Within ML-r2SCAN meta-GGA, Nb2CuAl5 [No. 123] is found to have a cohesive energy of 4.7 eV/atom.

Ba7TiO4(AlO3)3Br [No. 186] was studied in ML-r2SCAN meta-GGA, where its cohesive energy equals 6.0 eV/atom.

Sc2TiNbC4 [No. 10] was studied in ML-r2SCAN meta-GGA, where its cohesive energy equals 6.9 eV/atom.

Within ML-r2SCAN meta-GGA, Li2SrHf2N4 [R-3m] is found to have a cohesive energy of 5.6 eV/atom.

Within ML-r2SCAN+rVV10, Ba2Sn2AsP3 [No. 164] is found to have a cohesive energy of 3.9 eV/atom.

Within ML-r2SCAN meta-GGA, Zr4C3Se [No. 194] is found to have a cohesive energy of 7.2 eV/atom.

PuIn4 [No. 74] was studied in ML-r2SCAN meta-GGA, where its cohesive energy equals 2.9 eV/atom.

Ba3CaAu [No. 146] was studied in ML-r2SCAN meta-GGA, where its cohesive energy equals 2.6 eV/atom.

YInOSi [No. 160] was studied in ML-r2SCAN+rVV10, where its cohesive energy equals 5.2 eV/atom.

Ba3LaPt3Si20 [No. 223] was studied in ML-r2SCAN meta-GGA, where its cohesive energy equals 4.9 eV/atom.

RbTl2AlF6 [No. 225] was studied in ML-r2SCAN+rVV10, where its cohesive energy equals 4.4 eV/atom.

Ba3Ge2Sb [No. 15] was studied in ML-r2SCAN meta-GGA, where its cohesive energy equals 3.6 eV/atom.

Within ML-r2SCAN+rVV10, Li4Y3ScTe8 [No. 227] is found to have a cohesive energy of 4.2 eV/atom.

Within ML-r2SCAN meta-GGA, AsHf3S6 [No. 148] is found to have a cohesive energy of 5.4 eV/atom.

Within ML-r2SCAN meta-GGA, La2AgPdTe6 [P-1] is found to have a cohesive energy of 3.8 eV/atom.

CdSn2Sb2 [No. 141] was studied in ML-r2SCAN+rVV10, where its cohesive energy equals 2.8 eV/atom.